Learned estimates of DFT results for possibly hypothetical materials

ML-DFT-r2SCAN run on Ti₂Zn₁₆IrRh₂ (P4₂/mnm, tetragonal) finished: formation energy = -0.28 eV per atom
ML-DFT-r2SCAN run on SrPtRuS6 (P312) finished: formation energy = -0.75 eV per atom
ML-DFT-r2SCAN run on Hf₁₁Ti₃Te₇ (Cmm2, orthorhombic) finished: formation energy = -0.55 eV per atom
ML-DFT-r2SCAN run on La₁₆P₃C₄N₉ (R3m, rhombohedral) finished: formation energy = -1.25 eV per atom
ML-DFT-HSE06 run on Ni₂Ti₃O₈ (P4₃32, cubic) finished: formation energy = -2.60 eV per atom
ML-r²SCAN+rVV10 run on HoCo2Rh (Amm2) finished: formation energy = -0.30 eV per atom
ML-DFT-r2SCAN run on Co₂NiPdAl₄ (R3̄m, rhombohedral) finished: formation energy = -0.64 eV per atom
ML-r²SCAN+rVV10 run on Ag₂Ba₂Te₃ (Pa3̄, cubic) finished: formation energy = -1.20 eV per atom